Approximate values: calculated results with some random noise added.

For interstitial P (Pᵢ) diffusion in rutile GeO₂ (q = +3), the approximate r2SCAN barrier to long-range migration in three dimensions is 3.22 eV.
For Au-vacancy-assisted migration of Au-site Pd in fcc Au, approximate r2SCAN gives the vacancy formation energy as 0.37 eV.
In this work, the n-type barrier height for YB₂ in contact with ZnS(110) (remark: this method failed its lab check) at the approximate r2SCAN with HSE06 band edges level is about 1.23 eV.
Result for Nb-vacancy-assisted migration of Nb-site Cr in bcc Nb, approximate r2SCAN level, impurity-vacancy binding energy (positive for attraction): 0.2 eV.
Property: (+2/+1) double donor level above the valence band; system: a defect pair of a Si substitutional on Hf and a Ta substitutional on Hf in ZrHfO₄ (Pc, ordered alloy); approximate PBE0 value: about 1.33 eV.
The table lists the approximate r2SCAN+rVV10 with HSE06 band edges n-type barrier height for an ErMg(100)/InGaAs₂(001) [zincblende (100)] Schottky contact (remark: this method failed a lab check: a barrier's change between two metals on one substrate; 4f levels left out) as about 0.3 eV.
The approximate r2SCAN result for the lowest energy found relative to the nearest-neighbour configuration for defects 4.7 Å apart in charge state +1 of a defect pair of a B substitutional on Ga and a S substitutional on As in cubic GaAs is -0.45 eV.
Note that the approximate HSE06 pairing energy (neutral defects, positive means attraction) for Ga on Si's site next to interstitial Mn in diamond cubic Si (Fd-3m) is about 1.5 eV.
